compound, symmetry, method, remark, highest optical phonon frequency at Γ [cm^-1]
CsCuHfS3, P21/m, ML-DFT-r2SCAN, without LO-TO splitting, 335